Crystal	Symmetry	Case	Theory	Remark	Result
GaAs0.875P0.125/Zn0.4375Cd0.5625S on GaAs(001)	-	-	ML-HSE06 with spin–orbit coupling	this method failed a lab check	electron barrier from the first layer into the second -0.35 eV
monoclinic RuSiTe	P2_1/c, No. 14	-	ML-HSEsol	-	electronic permittivity 16.9
a-BaHfTaOx (Ba:Hf:Ta = 54:36:10)	-	-	ML-r²SCAN+rVV10	a learned potential made the glass	density 6.74 g/cm³
yttrium monosilicide contact to H-terminated diamond (100)	-	-	ML-r2SCAN	-	interface energy 1.39 J/m²
hexagonal BaP2N4	P6_322, No. 182	(10-11)-oriented surface	ML-r2SCAN	-	surface energy 1.37 J/m²
tetragonal La2Zn3Ag5	P-4, No. 81	(100)-oriented surface	ML-r2SCAN	-	adsorption energy of H2O by r2SCAN -0.82 eV
a-Al2O3/crystalline Hf3TiN4 interface, interfacial oxygen 2 nm⁻²	-	-	ML-r2SCAN	a learned potential made the glass; this method failed a lab check	effective work function 3.73 eV
orthorhombic La3Pd4	Cmcm, No. 63	-	ML-r2SCAN	-	plasma frequency 2.65 eV
interface of β-(InxGa1−x)2O3 (x = 0.25) with β-AlInxGa1−xO3 (x = 0.5) grown on β-Ga2O3(001)	-	-	an ML model of a dielectric-dependent hybrid with spin–orbit coupling	this method failed a lab check	hole barrier from the first layer into the second 0.11 eV
amorphous Ta61Si23Sb8Ti8 oxide	-	-	ML-r2SCAN	a learned potential made the glass	static dielectric constant 13.6
interface of Si0.4375Ge0.5Sn0.0625 with GaAs1−xPx (x = 0.6875) grown on GaP(110)	-	-	ML-HSE06 with spin–orbit coupling	this method failed a lab check	electron barrier from the first layer into the second 0.61 eV
tantalum nitride contact to germanium (110)	-	-	ML-r2SCAN	-	interface energy -0.05 J/m²
Li4SbAs3	P-43m	-	ML-r²SCAN+rVV10	-	bulk modulus 36.9 GPa
Na2BeZn2Te2Se2	Cc	Br on Te's site	ML-DD-RSH-CAM	further charges may be stable	transition level above valence band (+1/0) 2.94 eV
In2O3	P2221	Ti on In's site, in the growth that favours it most	ML-r²SCAN with HSE06 band edges	further charges may be stable	formation energy with Fermi level in mid gap -1.57 eV
monoclinic Y2ScIr4Ge3	C2, No. 5	-	ML-r2SCAN	-	plasma frequency 2.77 eV